Estimates for ideal, clean interfaces

crystal; functional; remark; work of separation W_sep [J/m2]
Cmcm ZrGe2(010) on I41/a SrZnF4(001); estimated r²SCAN+rVV10; this method failed a lab check: work of separation; 1.18
Al3Sc(111) on ZrSi2(001) (C49 structure); estimated r²SCAN+rVV10; this method has passed no lab check, and failed one on pairs that react; 2.32
cubic Laves phase YNi2(111)/trigonal BaMg2Bi2(0001); estimated r²SCAN+rVV10; this method failed a lab check: work of separation; 2.09
fluorite-type NiSi2(110)/rhombohedral B6As(01-12); estimated r²SCAN+rVV10; this method failed a lab check: work of separation; 2.37
Pm-3m RuAl(110) on F-43m BeS(110); estimated r²SCAN+rVV10; this method failed a lab check: work of separation; 1.49
CsCl-type TmTl(110)/tetragonal PdHg(101); estimated r²SCAN+rVV10; -; 2.24
hexagonal Ta2AlC(0001)/orthorhombic SrN6(011); estimated r²SCAN+rVV10; this method failed a lab check: work of separation; 2.02
NaCl-type NdTe(100)/PbFCl-type NdSF(001); estimated r²SCAN+rVV10; this method failed a lab check: work of separation; 0.84